compound & space group & system & theory & remark & result \\
\hline
Sr3Al4O9 & P-1 & - & ML-r2SCAN & - & isotopically pure average lattice thermal conductivity at 300 K (r2SCAN, BTE) 3.3 W m⁻¹ K⁻¹ \\
CaMg(AsO$_{4}$)F & C2/c, #15 & manganese replacing arsenic & ML-DD-RSH-CAM & further charges may be stable & transition level ε(0/+) measured from the VBM 2.32 eV \\